1. AlSiLaON glass (27.1 at.% Al, 12.9 at.% Si, 1.7 at.% La, 36.7 at.% O and 21.6 at.% N): ML-r²SCAN (remark: a learned potential made the glass) energy of formation per atom -2.34 eV/atom